- lanthanum trifluoride (P6<sub>3</sub>/m): ML-r2SCAN+rVV10 m<sub>e</sub>* along c 16.3 m₀